Machine-learning estimates for real and hypothetical materials (not calculations)

- Au3Cu on AlN(10-10): ML-r²SCAN interface energy 1.92 J/m²
- ScPd₃/SiGe(110) Schottky junction: ML-r²SCAN interface energy 0.08 J/m²